Machine-learning estimates, not calculations

Task: estimate the ML-predicted HSE06 hybrid DFT result for the (Mg_Si–Si_C) defect complex in 3C-silicon carbide (remark: shallow levels aren't counted).
Answer: transition level above valence band (+2/+1) 0.8 eV

Task: estimate the ML-predicted HSE06 hybrid DFT result for the (Ge_Zr–W_Zr) defect complex in m-zirconia (remark: shallow levels aren't counted).
Answer: transition level above valence band (-2/-3) 5.12 eV

Task: estimate the ML-HSE06 hybrid DFT result for the (Mn_Hf–Vac_O) defect complex in monoclinic hafnium oxide (remark: shallow levels aren't counted).
Answer: transition level above valence band (+1/0) 2.19 eV

Task: estimate the surrogate HSE06 hybrid DFT result for the (Sn_Ga–Mn_i) defect complex in monoclinic gallium oxide (remark: shallow levels aren't counted).
Answer: transition level above valence band (+2/+1) 3.15 eV

Q: What does estimated HSE06 hybrid DFT give for the (N_O–S_O) defect complex in zincite (zinc oxide) (remark: shallow levels aren't counted)?
A: The transition level above valence band (+1/0) is 0.9 eV.

Q: What does ML-HSE06 hybrid DFT give for the (As_Al–S_O) defect complex in α-alumina (space group R-3c) (remark: shallow levels aren't counted)?
A: The transition level above valence band (-2/-3) is 7.88 eV.

Task: estimate the ML-estimated HSE06 hybrid DFT result for the (B_Si–Hf_Si) defect complex in α-quartz silica (remark: shallow levels aren't counted).
Answer: transition level above valence band (0/-1) 2.1 eV

Task: estimate the ML-HSE06 hybrid DFT result for the (W_Ga–C_i) defect complex in hexagonal gallium nitride (remark: shallow levels aren't counted).
Answer: transition level above valence band (+1/0) 2.56 eV